Machine-learning estimates, not calculations

[ML-r2SCAN] BeO, Cl on the O site paired with a O vacancy [+3], wurtzite: migration barrier = 2.79 eV
[ML-estimated r2SCAN] Al2O3 in R-3c, +1 state of mobile interstitial Fe, corundum: kinetic barrier to long-range diffusion = 2.51 eV
[ML-predicted r2SCAN] GeO2, Te_O with a neighbouring V_O [+2], α-quartz: migration energy = 3.12 eV
[ML-predicted r2SCAN] Sc2O3 in Ia-3, Re on the Sc site paired with a Sc vacancy, q = +1, bixbyite: migration energy = 3.49 eV